Approximate values from a learned model for known or invented materials (not calculations).

KSbTeSe (P21/m, no. 11), temperature: 300 / ML-r²SCAN+rVV10 / directionally averaged lattice thermal conductivity κl at room temperature for a monoisotopic composition (Peierls–Boltzmann equation, r2SCAN): 0.8 W m⁻¹ K⁻¹
Mg2Zn4Pd11Au4 (Pbca, no. 61), (011)-oriented surface / ML-r2SCAN meta-GGA / workfunction: 4.6 eV
NaCl(110) (rock salt type)–Pt(111) interface / ML-r²SCAN+rVV10 with HSE06 band edges / n-type SBH: 3.5 eV
PdSn/SiGe(110) Schottky contact / ML-r²SCAN with HSE06 band edges (remark: this method failed a lab check) / n-type SBH: 0.8 eV
Ba3SiS5 (Pnma, no. 62) / ML-r²SCAN+rVV10 / bulk modulus B: 44 GPa
Lu2ZrO5 (P-1) / ML-HSE06 hybrid DFT / high-frequency dielectric constant ε∞: 3.9
Ti2ReO6 (P21/c) / ML-HSE06 hybrid DFT / estimated bandgap energy: 1.6 eV
Sr2PtSn3 (Cm) / ML-r2SCAN meta-GGA / plasma frequency: 2.9 eV
Ag5Al2 (C2/c) / ML-r2SCAN meta-GGA / plasma frequency: 6.6 eV
crystalline AgMo gate on a-ZrO2 / ML-r2SCAN meta-GGA (remark: a learned potential made the glass) / work per unit area to separate the interface without relaxation: 1.6 J/m2
BaBrF (P21/c, no. 14) / ML-r2SCAN meta-GGA / static dielectric constant: 8
amorphous germanium-silicon-phosphorus-selenium (22 at.% Ge, 9 at.% Si, 5 at.% P and 64 at.% Se) / ML-r2SCAN meta-GGA (remark: a learned potential made the glass) / static dielectric constant: 8
BaIn2Sb4 (P21/c, no. 14), (010)-oriented surface, from the bulk band edges / ML-HSE06 hybrid DFT / ionisation energy: 4.1 eV
amorphous tantalum-tungsten-nitrogen (72 at.% Ta, 10 at.% W and 18 at.% N) / ML-r2SCAN meta-GGA (remark: a learned potential made the glass; the modulus is about 15% above a fully relaxed glass's) / tensile modulus: 199 GPa
face-centered tetragonal In, isolated As impurity / ML-r2SCAN meta-GGA / solution enthalpy referenced to the pure solute element: 0.4 eV
Tc3Ru on amorphous HfO2 with 2 O/nm² between them / ML-r2SCAN meta-GGA (remark: a learned potential made the glass; this method failed a lab check) / EWF: 4.4 eV